To the reader: each result here is what a machine-learned model estimates the named functional would give, not a calculation or measurement. Some random noise has been added.

The estimated HSE06 prediction for the binding energy (drop in energy from two distant neutral defects to one neutral pair) of Ba on the Ge sublattice with a single Au interstitial as its nearest neighbour in Ge is 2.0 eV.
When an extra Na atom between lattice sites and substitutional Zn on the Ge site in adjacent positions in the SiGe lattice is treated with estimated HSE06, the neutral-pair binding energy (positive when the pair is more stable than its separate neutral parts) is 1.9 eV.
The pair binding strength (energy by which the neutral pair lies below its separate neutral constituents) for the nearest-neighbour configuration of the C_As substitutional defect and a single Fe interstitial in zinc-blende BAs, according to estimated HSE06, is about 1.8 eV.
Checked the estimated r2SCAN+rVV10 interfacial work of separation for Tl(0001) in contact with rhombohedral MoB2-type MoB2(01-12) across an interface containing F impurities at 1.4e15 cm⁻² (remark: this method has passed no lab check, and failed one on pairs that react) and got 1.02 J/m².
Estimated pair stabilization energy (energy saved by combining two neutral defects into a neutral complex) for the 1NN complex of Ba occupying one Zr site with one Pd atom in an interstitial position in ZrO2 (P21/c) (estimated HSE06): 5.0 eV.
